Machine-learning estimates, not calculations

estimated r2SCAN+rVV10 gives MoB2(10-14) (R-3m) on a Re(0001) (P6_3/mmc) substrate a W_sep of 4.41 J/m^2.
estimated r2SCAN+rVV10 gives CuTe(001) (Pmmn) on an Y2SiO5(11-1) (C2/c) substrate (remark: this method failed a lab check: work of separation) a W_sep of 0.37 J/m^2.
estimated r2SCAN+rVV10 gives NiS(02-21) (R3m) on a ScGe2(010) (Cmcm) substrate a W_sep of 2.33 J/m^2.
estimated r2SCAN+rVV10 gives P4/mbm YB4(001) on I4/m Nb4N5(001) a W_sep of 2.76 J/m^2.
estimated r2SCAN+rVV10 predicts that Fm-3m Al(110) on F-43m TiPtGe(110) (remark: this method failed a lab check: work of separation) has a W_sep of 2.55 J/m^2.
estimated r2SCAN+rVV10 predicts that Ce(001) on top of N-terminated tungsten carbide-structured TaN(10−12) (remark: this method has passed no lab check, and failed one on pairs that react) has a W_sep of 3.89 J/m^2.
estimated r2SCAN+rVV10 gives PrHg(110) (Pm-3m) on a Ti2InN(0001) (P6_3/mmc) substrate a W_sep of 2.71 J/m^2.
estimated r2SCAN+rVV10 predicts that P6/mmm YSi2(10-10) on R-3 MnTiO3(01-12) (remark: this method failed a lab check: work of separation) has a W_sep of 1.13 J/m^2.
estimated r2SCAN+rVV10 gives NbGa3(001) (I4/mmm) on an Ir(110) (Fm-3m) substrate a W_sep of 4.87 J/m^2.
estimated r2SCAN+rVV10 gives La2BiO2(101) (I4/mmm) on a PbS(111) (Fm-3m) substrate (remark: this method failed a lab check: work of separation) a W_sep of 0.94 J/m^2.
estimated r2SCAN+rVV10 gives Co2AlSi2(01-11) (P-3m1) on a LiF(100) (Fm-3m) substrate (remark: this method failed a lab check: work of separation) a W_sep of 0.57 J/m^2.
estimated r2SCAN+rVV10 gives Ta2C(0001) (P-3m1) on a CuMnAs(100) (P4/nmm) substrate a W_sep of 3.75 J/m^2.
estimated r2SCAN+rVV10 predicts that Ti5Se4(110) (I4/m) on a MgGeN2(100) (Pna2_1) substrate (remark: this method failed a lab check: work of separation) has a W_sep of 1.42 J/m^2.
estimated r2SCAN+rVV10 predicts that Sn(100) (I4_1/amd) on a KAuO2(001) (Pmmm) substrate (remark: this method failed a lab check: work of separation) has a W_sep of 0.3 J/m^2.
estimated r2SCAN+rVV10 predicts that Nb3B4(001) (Immm) on a PrMg(110) (Pm-3m) substrate has a W_sep of 3.02 J/m^2.
estimated r2SCAN+rVV10 predicts that HfSe2(0001) (P-3m1) on a BP(100) (F-43m) substrate has a W_sep of 0.2 J/m^2.
estimated r2SCAN+rVV10 predicts that TiSb2(112) (I4/mcm) on a SrHg(100) (Pm-3m) substrate has a W_sep of 1.8 J/m^2.
estimated r2SCAN+rVV10 gives Fd-3m NdMg2(110) on Fm-3m Au(100) a W_sep of 2.96 J/m^2.
estimated r2SCAN+rVV10 gives ZnAl2S4(100) (Fd-3m) on a SrO(100) (Fm-3m) substrate a W_sep of 0.75 J/m^2.
estimated r2SCAN+rVV10 gives Ni2In3(0001) (P-3m1) on an InSe(0001) (R3m) substrate (remark: this method failed a lab check: work of separation) a W_sep of 0.38 J/m^2.
estimated r2SCAN+rVV10 predicts that Pt3Sn(111) on NiSi2(110) (fluorite structure) (remark: this method has passed no lab check, and failed one on pairs that react) has a W_sep of 2.9 J/m^2.
estimated r2SCAN+rVV10 predicts that SrMg2Sb2(0001) (P-3m1) on a RbNdS2(10-14) (R-3m) substrate has a W_sep of 0.69 J/m^2.
estimated r2SCAN+rVV10 predicts that Ni3Si(100) (Pm-3m) on a ZrRu(100) (Pm-3m) substrate has a W_sep of 4.77 J/m^2.
estimated r2SCAN+rVV10 gives V2AlC(0001) (P6_3/mmc) on a HfSiS(001) (P4/nmm) substrate a W_sep of 2.87 J/m^2.